Machine-learning estimates, not calculations

crystal	symmetry	system	functional	result
zinc-blende InP	-	As on In's site next to a vacancy of In	estimated HSE06	binding energy (positive if they attract) (Fermi level at the valence band's top) 0.39 eV
monoclinic HfO2	P21/c	F on the O sublattice in the first coordination shell of one Ni atom in an interstitial position	surrogate HSE06	complex binding energy, F_O(+1) + Ni_i(-2) → F_O–Ni_i(-1) 1.02 eV
cubic BN	-	O_N-Li_i pair	surrogate HSE06	binding energy (positive if they attract) (O_N(-1) + Li_i(+1) → O_N–Li_i(0)) 2.42 eV
bixbyite In2O3	-	C at an O site next to a K atom at an interstitial site	ML-HSE06	binding energy (positive if they attract) (C_O(+2) + K_i(+1) → C_O–K_i(+3)) -0.55 eV
beta-Ga2O3	C2/m	Sb on the Ga sublattice as a nearest neighbour of a single W atom replacing Ga	ML-predicted HSE06	reaction energy gain for Sb_Ga(+2) + W_Ga(+3) → Sb_Ga–W_Ga(+5) -1.96 eV
monoclinic ZrO2	-	substitutional copper on the zirconium sublattice next to substitutional gallium on the oxygen sublattice	surrogate HSE06	binding energy when E_F lies at mid-gap 3.68 eV
bromellite (BeO)	-	nearest-neighbour configuration of interstitial N and the Be-on-O substitution	ML-predicted HSE06	binding energy (positive if they attract) (Be_O(+2) + N_i(-1) → Be_O–N_i(+1)) 5.78 eV
alpha-GaN	-	Cu interstitial and substitutional F on the N site on neighbouring sites	estimated HSE06	binding energy when E_F lies at the valence band's top -1.49 eV
diamond cubic Si	Fd-3m	Pd replacing a Si atom next to a C interstitial	ML-predicted HSE06	binding energy associated with Pd_Si(0) + C_i(0) → Pd_Si–C_i(0) 1.6 eV
α-quartz SiO2	-	substitutional F on the O sublattice paired with Fe at a Si site	ML-predicted HSE06	binding energy (positive if they attract) (F_O(+1) + Fe_Si(-1) → F_O–Fe_Si(0)) 2.25 eV
2H-AlN	-	substitutional Br on the N site adjacent to an empty N lattice site	surrogate HSE06	equilibrium binding energy at the conduction band's bottom 1.69 eV
zinc-blende GaAs	F-43m	B on Ga's site next to Sr on Ga's site	estimated HSE06	energy released by the reaction B_Ga(0) + Sr_Ga(0) → B_Ga–Sr_Ga(0) 0.48 eV